Estimates, from a fitted model

# ML-estimated Debye temperature [K]
LaFeGe: 254
Al4MoSe8: 234
Ga1.8Cu0.2S2.6: 304
FePd2Se2: 220
Sr8N23.6Si22.4: 639
LaSbPd: 225
Lu3Zn15Sb14: 233
As3Dy3O16Pd2: 393
Cd(SbS3)2: 221
LiRuN3: 443
Mn0.14Mo0.86: 438
Os2Cu: 385
Tb10Al3Ag5Te6S16: 240
TbAgCu4: 273
CaSi2(NO4)2: 447
Ni3Co2: 461